A fitted model's guesses for known or invented materials (not calculations)

Calculations on Y(0001)/1L-h-BN with ML-r2SCAN+rVV10 with HSE06 band edges (remark: this method failed a lab check) yield an n-type Schottky barrier height of 1.44 eV. Calculations on the (01-11) surface of CrCl3·6H2O [R-3c] with ML-r2SCAN+U yield an E_vac − E_VBM of 6.83 eV. With ML-hybrid DFT (HSE06), we obtain for amorphous La66Al18Sc16 oxide (remark: a learned potential made the glass) a predicted Eg (with band tails) of 4.93 eV. With ML-r2SCAN+rVV10, we obtain for amorphous Si0.84Ta0.16O2.08 (remark: a learned potential made the glass) a density of 3.08 g cm⁻³.